About these data: all values are estimated by a machine-learned model of the named method and are neither calculated nor measured. Some random noise has been added.

The segregation energy (energy change on moving the dopant from inside the semiconductor to its most stable interface site) for Sc at an interstitial site where Zr5Te4 meets Si(001) (remark: an idealized interface), according to estimated r2SCAN, is -2.5 eV.
The separation energy per unit area (after relaxation, impurity kept on the side that minimizes the energy) for Pb(111) on B-ended aluminium diboride-type TaB2(0001) with C at a dose of 1.1e15 cm^-2 trapped beneath the film (remark: this method has passed no lab check, and failed one on pairs that react), according to estimated r2SCAN+rVV10, is about 0.6 J/m².
[estimated r2SCAN] The work of separation for a film of Cu(111) on rutile-type IrO2(101) with 10.2 S atoms per square nanometre at the interface (remark: not checked against measurements) is about 1.14 J/m2.
This section concerns substitutional Zn on the Mo site and Au occupying one Mo site in adjacent positions in the bulk 2H-MoS2 lattice, whose neutral-pair binding energy (positive when the pair is more stable than its separate neutral parts) in estimated HSE06 is about 1.0 eV.
The relaxed work of adhesion that estimated r2SCAN+rVV10 assigns to the Sb(0001)/Si-ended CoSi(111) (FeSi structure) interface with N impurities at 1.3e15 cm⁻² (remark: this method has passed no lab check, and failed one on pairs that react) is 0.3 J/m².
The estimated r2SCAN data give the relaxed interfacial work of separation for the Ru(0001)/baddeleyite-type HfO2(-111) stack with 6.9 atoms of B per square nanometre between the layers (remark: not checked against measurements) as about 1.47 J/m2.
System: the vacancy-dopant cluster Zn2GaV in Ge (Fd-3m); functional: estimated HSE06; total binding energy (neutral cluster relative to all its separate neutral parts, positive if bound): 2.39 eV.
We report the estimated r2SCAN energy of segregation (dopant at the optimal interface site minus dopant in the semiconductor) for a single Cu interstitial at an interface site in the Au/Si(111) stack (remark: an idealized interface) as about -1.4 eV.
The value we adopt for the estimated HSE06 complex binding energy (sum of the two neutral formation energies minus that of the neutral pair) of Co at a site normally held by Ti adjacent to the Ge_Ti substitutional defect in TiO2 (I41/amd) is 0.6 eV.
Evaluating the solute segregation energy (energy with the dopant at its preferred interface site less that with it in the semiconductor) for the Al interstitial where Nb3Ge meets Si(001) (remark: an idealized interface) with estimated r2SCAN gives -2.8 eV.
Within estimated r2SCAN, the interface segregation energy (referenced to the dopant inside the semiconductor, negative if the best interface site attracts it) for the Ge_Si substitutional defect where Gd meets Si(001) (remark: an idealized interface) comes to about 0.07 eV.
Using estimated r2SCAN, we find that the relaxed separation work (lower of the values for leaving the impurity on the film or on the substrate) for the Ru(0001)/Sr-ended SrSnO3(010) (orthorhombic perovskite structure) boundary decorated with Cr at an areal density of 5.1 nm^-2 (remark: not checked against measurements) is 2.50 J/m².
In the estimated HSE06 description of a cluster of one Al and two Bi substituted next to a vacancy in Si (remark: all defects neutral), the total binding energy is about 5.06 eV.
For one H atom in place of a host Si atom and one F atom in an interstitial position side by side in SiGe, the pair binding energy (neutral charge states, negative if unbound) at the estimated HSE06 level of theory is 2.06 eV.
According to estimated HSE06, the defect binding energy (pair and separate parts all uncharged, positive means bound) for Cu on the Ga sublattice adjacent to F on the O sublattice in Ga2O3 equals 2.8 eV.
